Values estimated by a neural network

[ML-r²SCAN+U+rVV10] CoNi2RbO4 (space group P21/m): formation energy = -1.2 eV per atom
[ML-DFT (r2SCAN)] CaSc4Zn3O8 (space group P21/c): formation energy = -2.9 eV per atom
[ML-DFT (r2SCAN)] Cu2BaO (space group R-3m): formation energy = -1.0 eV per atom
[ML-DFT (r2SCAN)] Mg4Sc4In4Ag3 (space group Ibam): formation energy = -0.3 eV per atom